All values below are estimates from a machine-learned model of what the named method would give, not calculations or measurements. Some random noise has been added.

Within the ML-DFT-r2SCAN approximation, the interfacial segregation energy (energy at the preferred interface site, taking the semiconductor interior as zero) for an interstitial tungsten atom where PtGe₂ meets Si(110) (remark: an idealized interface) takes the value about -2.7 eV.
In the case of a vacancy on the nitrogen sublattice complexed with manganese on the silicon site (V_N–Mn_Si) in β-Si3N4 (P6_3/m, #176), the binding energy (positive if they attract) (between neutral defects) from ML-DFT-HSE06 is about 4.2 eV.
System: a vacancy decorated with one Sb and two C on adjacent substitutional sites in diamond-cubic germanium (Fd-3m) (remark: all defects neutral); functional: ML-DFT-HSE06; cumulative binding energy: about 1.8 eV.
The interfacial segregation energy (energy at the preferred interface site, taking the semiconductor interior as zero) obtained with ML-DFT-r2SCAN for boron at an interstitial site at the buried interface of amorphous HfTiO₄-covered Si(001) (remark: an idealized interface; a learned potential made the glass) is -1.85 eV.
Q: What is the ML-DFT-r2SCAN work of adhesion (energy per area to part the interface into relaxed surfaces, leaving the impurity where the energy is lower) for the Ru(0001)/HfO₂(1̄11) (baddeleyite structure) interface after the addition of zirconium at a dose of 6.9e14 cm^-2 (remark: not checked against measurements)? A: about 1.6 J m⁻².
System: germanium on the Si sublattice located at the Si(110)/YIn₃ boundary (remark: an idealized interface); functional: ML-DFT-r2SCAN; interface segregation energy (lowest-energy interface site minus semiconductor bulk site): -0.1 eV.
